Estimates for ideal, clean interfaces

Fd-3m Ti2C(100) on P6/mmm AlB2(10-11) | ML-r²SCAN+rVV10 | interfacial work of separation: 3.13 J m-2
Tl(0001) [P63/mmc] covered by Lu(0001) [P63/mmc] | ML-r²SCAN+rVV10 | interfacial work of separation: 2.19 J m-2
Nb(110) bonded to N-terminated tungsten carbide-structured TaN(0001) | ML-r²SCAN+rVV10 (remark: this method has passed no lab check, and failed one on pairs that react) | interfacial work of separation: 6.22 J m-2
Li2O(111) [Fm-3m] covered by LaSn3(111) [Pm-3m] | ML-r²SCAN+rVV10 (remark: this method failed a lab check: work of separation) | interfacial work of separation: 0.48 J m-2
RbLaSe2(10-14) [R-3m] covered by PbClF(001) [P4/nmm] | ML-r²SCAN+rVV10 | interfacial work of separation: 0.38 J m-2
I222 Ag2BaSnS4(100) on Immm Sr2PdO3(001) | ML-r²SCAN+rVV10 | interfacial work of separation: 0.42 J m-2
CuPd(110) bonded to GaN(11−20) | ML-r²SCAN+rVV10 (remark: this method failed its lab check) | interfacial work of separation: 2.02 J m-2
P63/mcm Hf5Al3N(10-10) on P21/c Pb2O3(100) | ML-r²SCAN+rVV10 (remark: this method failed a lab check: work of separation) | interfacial work of separation: 3.34 J m-2
BaTiO3(110) [P4mm] covered by B(11-20) [R-3m] | ML-r²SCAN+rVV10 | interfacial work of separation: 2.01 J m-2
Ta3N5(001) [Cmcm] covered by YTaO4(010) [P2/c] | ML-r²SCAN+rVV10 | interfacial work of separation: 1.34 J m-2
GeSe(100) [Pnma] covered by TaN(10-10) [P-6m2] | ML-r²SCAN+rVV10 (remark: this method failed a lab check: work of separation) | interfacial work of separation: 0.62 J m-2
CuAl(001) [C2/m] covered by MgPd(100) [Pm-3m] | ML-r²SCAN+rVV10 | interfacial work of separation: 3.31 J m-2
RuSe2(100) [Pa-3] covered by ZnTe(100) [F-43m] | ML-r²SCAN+rVV10 | interfacial work of separation: 0.99 J m-2
Gd2BiO2(001) [I4/mmm] covered by Bi4Se3(0001) [R-3m] | ML-r²SCAN+rVV10 | interfacial work of separation: 2.1 J m-2
Ca(001) on TiN(110) (rock salt structure) | ML-r²SCAN+rVV10 (remark: this method has passed no lab check, and failed one on pairs that react) | interfacial work of separation: 2.52 J m-2
Pnnm CaCl2(100) on I41/a BaMoO4(001) | ML-r²SCAN+rVV10 | interfacial work of separation: 0.51 J m-2
Ba2CaWO6(112) [I4/m] covered by ThCl4(101) [I41/amd] | ML-r²SCAN+rVV10 | interfacial work of separation: 0.91 J m-2
R-3m Y2C(0001) on Fd-3m HfW2(111) | ML-r²SCAN+rVV10 | interfacial work of separation: 3.25 J m-2
Ba3P2O8(01-15) [R-3m] covered by Cr3C2(001) [Pnma] | ML-r²SCAN+rVV10 (remark: this method failed a lab check: work of separation) | interfacial work of separation: 1.21 J m-2
Lu2O3(110) [Ia-3] covered by W(110) [Pm-3n] | ML-r²SCAN+rVV10 (remark: this method failed a lab check: work of separation) | interfacial work of separation: 2.4 J m-2
Fe(110) on YSi(010) (CrB structure) | ML-r²SCAN+rVV10 (remark: this method has passed no lab check, and failed one on pairs that react) | interfacial work of separation: 2.67 J m-2
RbO(011) [Immm] covered by AlTi4N3(0001) [P63/mmc] | ML-r²SCAN+rVV10 (remark: this method failed a lab check: work of separation) | interfacial work of separation: 0.62 J m-2
AlSb(111)B [F-43m] covered by RbSmSe2(0001) [R-3m] | ML-r²SCAN+rVV10 | interfacial work of separation: 0.4 J m-2
InSe(0001) [R3m] covered by LaYO3(110) [Pnma] | ML-r²SCAN+rVV10 | interfacial work of separation: 0.28 J m-2